Surrogate-model predictions

Task: estimate the ML-predicted HSE06 result for Pt on Si's site next to interstitial Mn in diamond cubic Si.
Answer: binding energy of the pair in charge state 0 1.45 eV

Task: estimate the estimated HSE06 result for the Ba-on-Al substitution and S on the N sublattice on neighbouring sites in wurtzite AlN (space group P63mc).
Answer: stabilization energy of the pair in Ba_Al(+1) + S_N(+1) → Ba_Al–S_N(+2) 0.08 eV

Task: estimate the ML-estimated HSE06 result for a C_O substitution next to a carbon atom at an interstitial site in monoclinic Ga2O3.
Answer: binding energy (positive if they attract) (C_O(0) + C_i(0) → C_O–C_i(0)) 2.53 eV

Task: estimate the ML-predicted HSE06 result for substitutional Lu on the Ga site and one Mo atom in place of a host Ga atom on neighbouring sites in wurtzite GaN.
Answer: complex binding energy, Lu_Ga(0) + Mo_Ga(+3) → Lu_Ga–Mo_Ga(+3) 0.05 eV

Task: estimate the ML-predicted HSE06 result for a complex of C in place of one O atom and Ca in place of one Si atom in alpha-quartz SiO2 (space group P3221) (remark: shallow levels aren't counted).
Answer: ε(-3/-4) referenced to the valence band edge 6.95 eV

Q: What does surrogate HSE06 give for the nearest-neighbour pair of a single Ta atom replacing Si and Hf at a site normally held by Si in β-Si3N4 (remark: shallow levels aren't counted)?
A: The ε(+1/0) measured down from the conduction band edge is 2.33 eV.

Task: estimate the estimated HSE06 result for B occupying one C site as a nearest neighbour of interstitial Mn in 4H-SiC (remark: shallow levels aren't counted).
Answer: position of the 0/-1 level above the VBM 2.86 eV

Q: What does ML-estimated HSE06 give for the first-neighbour pair formed by one F atom in place of a host As atom and one Si atom in place of a host Ga atom in ZB GaAs?
A: The complex binding energy for total charge +3 is -0.27 eV.

Q: What does ML-predicted HSE06 give for the Lu_W-O_Se complex in bulk 2H-WSe2?
A: The stabilization energy of the pair in Lu_W(-2) + O_Se(0) → Lu_W–O_Se(-2) is 0.7 eV.

Q: What does surrogate HSE06 give for Nb on the Hf sublattice immediately neighbouring one Fe atom in an interstitial position in monoclinic HfO2 (space group P21/c) (remark: shallow levels aren't counted)?
A: The CBM-referenced depth of ε(+4/+3) is 4.16 eV.

Task: estimate the ML-estimated HSE06 result for the K_i defect and Na at an interstitial site side by side in cubic BN.
Answer: reaction energy gain for K_i(+1) + Na_i(0) → K_i–Na_i(+1) 0.6 eV

Task: estimate the ML-predicted HSE06 result for the Re_Ga-V_Ga pair in CuAu-I ordered InGaAs2 (space group P-4m2) (an ordered alloy).
Answer: binding energy of the -1 complex 1.18 eV

Task: estimate the ML-predicted HSE06 result for migration of interstitial Nb in ZrSiO4 (space group I41/amd) (zircon-type, charge +2).
Answer: migration barrier 0.44 eV

Q: What does surrogate HSE06 give for the La_In-N_O pair in bixbyite In2O3 (remark: shallow levels aren't counted)?
A: The transition level for +4/+3 relative to the VBM is 0.89 eV.

Q: What does ML-predicted HSE06 give for an interstitial Mn atom next to Ga at a site normally held by Si in SiGe, ordered as zinc blende (the real alloy is random)?
A: The binding energy (positive if they attract) (between neutral defects) is 1.3 eV.

Task: estimate the surrogate r2SCAN result for As_i carrying total charge -1 in InGaZnO4 (space group P2/m) (ordered crystalline).
Answer: energy barrier for diffusion (excluding formation) 0.89 eV